Predictions of a model fitted to DFT for known or invented materials (not simulated directly)

Y₂In₂NiPd (Pmmm, orthorhombic) | ML-r2SCAN | ħω_p 4.0 eV
Al₃Ge (Pm-3m, cubic) | ML-r2SCAN | ħω_p 9.9 eV
LaPdGa₃ (Cmcm, orthorhombic) | ML-r2SCAN | ħω_p 4.2 eV
Y5MgB3Ru6W (P-6m2) | ML-r2SCAN | ħω_p 2.7 eV
SrNiGaGe₂ (Pmma, orthorhombic) | ML-r2SCAN | ħω_p 3.9 eV
La₂CrGa₆ (Fm-3m, cubic) | ML-r2SCAN | ħω_p 3.3 eV
Sc2Au2Sn (P4/mbm) | ML-r2SCAN+rVV10 | ħω_p 4.1 eV
Zr₃NbMg₂ (P4/mmm, tetragonal) | ML-r2SCAN | ħω_p 3.4 eV